In place of calculations or measurements, all entries below give a machine-learned model's estimate of what the named method would yield. Some random noise has been added.

Entry for the Sc_i defect where TaMoN meets Si(001) (remark: an idealized interface): estimated r2SCAN energy of segregation (dopant at the optimal interface site minus dopant in the semiconductor) = about -2.5 eV.
Here the pairwise binding energy for vanadium occupying one Ge site in the first coordination shell of Y occupying one Si site in SiGe, ordered as zinc blende (the real alloy is random) (remark: all defects neutral) is given by estimated HSE06 as 3.3 eV.
Density functional theory with estimated r2SCAN+rVV10 puts the interfacial work of separation for a layer of Mo(110) on a substrate of polar orthorhombic hafnia-type ZrO2(210) with N impurities at 3.4e14 cm⁻² sandwiched between them (remark: this method failed a lab check: a work of adhesion's change between two substrates) at 1.4 J/m².
If estimated r2SCAN is used for Bi substituting for Si at the junction of NbRh3 and Si(001) (remark: an idealized interface), the resulting minimum segregation energy (interface minus semiconductor interior, at the most favourable site) is -1.0 eV.
As for Ga(010) on Y2O3(110) (bixbyite structure) with 7.6e14 atoms/cm² of C trapped beneath the film (remark: not checked against measurements), the separation energy per unit area (after relaxation, impurity kept on the side that minimizes the energy) with estimated r2SCAN comes out at 0.7 J/m2.
Estimated r2SCAN predicts the segregation energy for the P_Si substitutional defect sitting between the NiSi film and the SiGe(110) surface (remark: an idealized interface) to be -1.2 eV.
When the 1NN complex of O occupying one S site with a vacant S site in zinc-blende ZnS is treated with estimated HSE06, the binding energy (neutral pair relative to its separate neutral parts, positive if bound) is 0.5 eV.
The estimated HSE06 data give the total neutral-cluster binding energy for a monovacancy with two Se and two Mg substituted in its first shell in Si (Fd-3m) as 8.3 eV.
Turning to Se on the Si sublattice at the interface of Si(001) with an overlayer of NiB (remark: an idealized interface), the estimated r2SCAN segregation energy (dopant energy at the best interface site minus that inside the semiconductor) amounts to about -1.7 eV.
Note that the estimated HSE06 pairing energy (isolated neutral defects minus neutral pair, positive if bound) for Sc at an interstitial site directly beside a single Si atom replacing Ga in wurtzite GaN is 0.17 eV.
Question: For Y2O3 containing B at an interstitial site and the Zn interstitial as nearest neighbours, what is the binding energy (cost of moving the two defects far apart, all species neutral) in estimated HSE06? Answer: 1.3 eV.
With the estimated r2SCAN functional, the dopant segregation energy (best interface site relative to the semiconductor interior, negative if the interface is preferred) for substitutional Te placed at the YSe-on-Si(001) interface (remark: an idealized interface) works out to -1.9 eV.
With exchange and correlation described by estimated HSE06, the binding energy for the centre in zinc-blende GaP resulting from the capture of Ag at an interstitial site by the V_Ga defect (remark: all defects neutral) is about 4.8 eV.
When an interface between amorphous Tm0.9Zn0.1O1.45 and Ge(001) containing interstitial O (remark: an idealized interface; a learned potential made the glass) is treated with estimated r2SCAN, the segregation energy per atom (most stable interface position minus a position inside the semiconductor) is about -1.1 eV.
If you need the impurity-modified work of separation for the Pd(111)/BaO(001) (rock salt structure) interface after the addition of an amount of C equivalent to 2/3 ML (remark: not checked against measurements), estimated r2SCAN gives about 1.3 J/m2.
